Throughout this document, values are a machine-learned model's estimates of what the named functional would produce, not calculations or measurements. Some random noise has been added.

Going by ML-predicted HSE06, the pairing energy for neutral defects (positive if bound) for a substitutional vanadium atom next to interstitial W in Ge should be 1.8 eV.
At the ML-predicted HSE06 level, the complex binding energy (neutral pair from neutral constituents, isolated defects minus complex) for a defect pair of lanthanum substituting for tungsten and chromium in an interstitial position (La_W–Cr_i) in 2H-WS2 (P63/mmc) is 2.08 eV.
If you need the interfacial work of separation for a film of Bi (0001) on NiSi (111) (MnP type) with 1.43 ML of Mg at the interface (remark: this method has passed no lab check, and failed one on pairs that react), ML-predicted r2SCAN+rVV10 gives about 1.15 J/m².
Property: dopant segregation energy (best interface site relative to the semiconductor interior, negative if the interface is preferred); system: substitutional As on the Si site at an interface site in the LaC₂/Si (001) stack (remark: an idealized interface); ML-predicted r2SCAN value: about -1.2 eV.
As for a defect pair of fluorine on a lattice site and a platinum interstitial (F_{Si}–Pt_{i}) in Si, the binding energy Eb for neutral pair from neutral constituents (energy cost of separating the pair) with ML-predicted HSE06 comes out at 3.1 eV.
For a system consisting of the Sc (0001)/MgAl₂O₄ (001) (spinel type) boundary decorated with 3.1e14 Cl atoms per square centimetre (remark: not checked against measurements), the ML-predicted r2SCAN work of separation is 0.0 J/m².
With ML-predicted HSE06, the binding energy (neutral pair from neutral constituents, positive means attraction) for Mg on Y's site next to interstitial Pt in cubic Y2O3 (Ia-3) is about 4.7 eV.
The ML-predicted HSE06 defect-defect binding energy for one Au atom adsorbed on the sheet directly beside a vacant Mo site in 1L MoTe₂ (remark: all defects neutral) is 2.2 eV.
What does ML-predicted HSE06 give for the pair binding energy (energy of the isolated neutral defects minus that of the neutral pair) of the nearest-neighbour configuration of one Cr atom adsorbed on the sheet and Ge occupying one Te site in 1L MoTe₂? about 1.4 eV.
The ML-predicted r2SCAN number for the impurity-modified work of separation of the NiAl (110)/K-terminated KMgF₃ (001) (cubic perovskite type) boundary decorated with 5.3 atoms of S per square nanometre (remark: not checked against measurements) is about 0.3 J/m².
For a system consisting of a substitutional P atom at the plane of contact between Ca₂N and Si (111) (remark: an idealized interface), the ML-predicted r2SCAN dopant segregation energy is -1.7 eV.
In the case of the Mo-W pair (Mo_Al–W_Al) in zinc-blende AlAs (F-43m), the binding energy E_b (neutral pair from neutral constituents, isolated defects minus complex) from ML-predicted HSE06 is about 0.5 eV.
